Estimates for ideal, clean interfaces

ML-predicted r2SCAN+rVV10 run on cubic ScSe(100) on top of monoclinic As2Te3(100) (remark: this method failed a lab check: work of separation) finished: work of separation W_sep = 0.57 J m-2
ML-predicted r2SCAN+rVV10 run on orthorhombic YSi(010) on top of hexagonal ZnS(10-10) [4H polytype] (remark: this method failed a lab check: work of separation) finished: work of separation W_sep = 1.59 J m-2
ML-predicted r2SCAN+rVV10 run on cubic NbC(100) on top of hexagonal BeO(11-20) (remark: this method failed a lab check: work of separation) finished: work of separation W_sep = 2.05 J m-2
ML-predicted r2SCAN+rVV10 run on cubic GaSb(110) on top of cubic CaSe(100) finished: work of separation W_sep = 0.37 J m-2